A fitted model's guesses for materials that may not exist

Crystal, Functional, Remark, Density [g cm⁻³]
amorphous 43SiO₂–31ZnO–26SnO₂ (mol%), ML-r2SCAN+rVV10, a learned potential made the glass, 4.3
amorphous Al₀.₆B₀.₂₁La₀.₁₉O₁.₃₉N₀.₀₇₃, ML-r2SCAN+rVV10, a learned potential made the glass, 3.8
amorphous Fe₆₆B₃₀Ga₄, ML-r2SCAN meta-GGA, a learned potential made the glass, 7.2
amorphous Ti88Cu12 oxide, ML-r2SCAN+rVV10, a learned potential made the glass, 4.1
amorphous Zr74Ni17Sc9 oxide, ML-r2SCAN+rVV10, a learned potential made the glass, 5.4
amorphous Si26Sc5S63Te6, ML-r2SCAN+rVV10, a learned potential made the glass, 2.3
amorphous P₁₁Ge₇Te₄₄S₃₈, ML-r2SCAN+rVV10, a learned potential made the glass, 4.1
amorphous 65ZnO–26GeO₂–9SiO₂ (mol%), ML-r2SCAN+rVV10, a learned potential made the glass, 4.9
amorphous 45WO₃–43PbO–12BaO (mol%), ML-r2SCAN+rVV10, a learned potential made the glass, 7.2
amorphous Si55P29Al16 oxide, ML-r2SCAN+rVV10, a learned potential made the glass, 2.3
amorphous 44HfO₂–19B₂O₃–36.9TiO₂ (mol%), ML-r2SCAN+rVV10, a learned potential made the glass, 5.7
amorphous Sb42Ge38S20, ML-r2SCAN+rVV10, a learned potential made the glass, 5.2
amorphous 78.8SiO₂–12.7P₂O₅–8.5K₂O (mol%), ML-r2SCAN+rVV10, a learned potential made the glass, 2.3
amorphous Mg₀.₇₂B₀.₂₈O₁.₀₀₈N₀.₀₈₈, ML-r2SCAN+rVV10, a learned potential made the glass, 2.8
amorphous Ge₃₆Sb₁₄Se₁₈Te₃₂, ML-r2SCAN+rVV10, a learned potential made the glass, 5.4
amorphous 61.3Al₂O₃–32.3SiO₂–6.5SrO (mol%), ML-r2SCAN+rVV10, a learned potential made the glass, 3.0